crystal	functional	valence band offset E_v(Al2TiO5) − E_v(SrTiO3) [eV]
Cmcm Al2TiO5(010) on Pm-3m SrTiO3(110)	ML-r²SCAN+rVV10 with HSE06 band edges	-0.5